hexagonal AuSn (10-11)/tetragonal AgIn5Se8 (001) was studied in ML-r²SCAN+rVV10 with HSE06 band edges (remark: this method failed a lab check), where its Ec − EF at the interface equals -0.10 eV.
CrB-type NiB (111)/hexagonal Sc2O2S (0001) was studied in ML-r²SCAN+rVV10 with HSE06 band edges (remark: this method failed a lab check), where its Ec − EF at the interface equals 1.28 eV.
Within ML-r²SCAN+rVV10 with HSE06 band edges, I4/mmm WSi2(001) on R-3m TlBiTe2(10-14) (remark: this method failed a lab check) is found to have an Ec − EF at the interface of -0.37 eV.
Within ML-r²SCAN+rVV10 with HSE06 band edges, cubic FeNi3 (110)/rhombohedral AgScO2 (01-12) (remark: this method failed a lab check) is found to have an Ec − EF at the interface of 1.23 eV.
Within ML-r²SCAN+rVV10 with HSE06 band edges, α-Al (110)/hexagonal ScN (11-20), coincidence cell 2 (remark: this method failed a lab check) is found to have an Ec − EF at the interface of 0.78 eV.
Within ML-r²SCAN+rVV10 with HSE06 band edges, hexagonal VB2 (10-11)/PuBr3-type DyCl3 (001) (remark: this method failed a lab check; 4f levels left out) is found to have an Ec − EF at the interface of 0.58 eV.
tetragonal CoPt (001)/rhombohedral CaCN2 (11-20) was studied in ML-r²SCAN+rVV10 with HSE06 band edges (remark: this method failed a lab check), where its Ec − EF at the interface equals 2.22 eV.
Within ML-r²SCAN+rVV10 with HSE06 band edges, orthorhombic PdSi (011)/cubic antiperovskite Ca3PN (100), coincidence cell 4 (remark: this method failed a lab check) is found to have an Ec − EF at the interface of 1.13 eV.